Machine-learning estimates

[ML-r2SCAN with HSE06 band edges] zinc indium gallium oxide Zn3InGaO6 [#160], Ge-for-Ga substitution (remark: further charges may be stable): (+/0) donor level above the valence band = 2.77 eV
[ML-r2SCAN] CaLaY2Au6 intermetallic [#99]: ħω_p = 4.36 eV